Surrogate-model predictions for real and hypothetical materials (not first-principles results).

With ML-r2SCAN, we obtain for the (101) surface of Sr2MnOS3 (space group P-1) an ionization energy of 4.92 eV. Calculations on SnPd2F6 (space group C2/c) with ML-r²SCAN+rVV10 yield a hole mass of 3.14 m_e. With ML-r²SCAN+rVV10, we obtain for Si$_{0.99}$Y$_{0.01}$O$_{1.71}$N$_{0.19}$ glass (remark: a learned potential made the glass) a formation energy of -2.74 eV/atom. With ML-r2SCAN, we obtain for Co$_{75}$Zr$_{3}$B$_{22}$ glass (remark: a learned potential made the glass) a formation energy of -0.01 eV/atom. Calculations on the Pt$_{2}$Cu$_{3}$F$_{2}$ (010) surface (space group Cmcm) with ML-RPBE yield an adsorption energy of OOH by RPBE of 4.49 eV. Calculations on H in Cu at 500 K with ML-r2SCAN yield a free energy of segregation to grain boundaries of -0.22 eV. Calculations on NaBaLaWO$_{6}$ (space group Pnnn) with ML-r2SCAN (remark: without LO-TO splitting) yield a highest zone-center phonon frequency of 841 cm-1. With ML-HSE06 with spin–orbit coupling, we obtain for Si$_{0.125}$Ge$_{0.875}$/Zn$_{0.625}$Cd$_{0.375}$S$_{0.375}$Se$_{0.625}$ (substrate: Si$_{0.75}$Ge$_{0.25}$(001)) (remark: this method failed a lab check) an electron barrier from the first layer into the second of -0.29 eV. Calculations on the MgSnAsP (013) surface (space group I2$_{1}$2$_{1}$2$_{1}$) with ML-r2SCAN yield an ionization energy of 5.30 eV. Calculations on the C$_{49}$-TiSi$_{2}$/AlN (0001) contact with ML-r2SCAN yield an interface energy of 2.02 J/m². With ML-r2SCAN, we obtain for the ZrNi/6H-SiC (0001) contact an interface energy of 1.27 J/m². Calculations on SrLaAlO$_{4}$ (space group R32) with ML-r2SCAN (remark: without LO-TO splitting) yield a highest zone-center phonon frequency of 796 cm-1. With ML-HSE06 with spin-orbit coupling where it matters, averaged at 300 K, over all directions, we obtain for Cu1 Sr1 Te3 Y1 (space group Cmcm) a mean hole mass in HSE06 of 0.45 mₑ. Calculations on C$_{26}$H$_{30}$Co$_{2}$N$_{16}$O$_{6}$ (space group P-1) with ML-r²SCAN+rVV10 yield a formation energy of -0.11 eV/atom. With ML-r²SCAN on a learned potential's paths, we obtain for $\mathrm{Va_{Fe}}$ migration in Fe$_{4}$Ir (space group I4/m) (path: the easiest) a migration barrier of 0.82 eV. Calculations on Pt(111) on NaTaO3(010) (orthorhombic perovskite structure) with ML-r²SCAN+rVV10 (remark: this method failed a lab check) yield a work of separation of 0.71 J/m².